Machine-learning estimates, not calculations

| Crystal | Space group | System | Method | Remark | Charge-state transition level (3+/2+) under the CBM [eV] |
|---|---|---|---|---|---|
| zinc-blende GaAs | F-43m | W on Ga's site next to W on Ga's site | ML-HSE06 | shallow levels aren't counted | 1.24 |